Neural-network predictions for real and hypothetical materials (not calculations):

We ran ML-r²SCAN+rVV10 on a (3-1-21) slab of LaB3S6 in #163 and found that its ionization energy is 6.21 eV. We ran ML-r²SCAN+U on BiGaO3 in #33 and found that its mean electron effective mass is 1.00 m_e.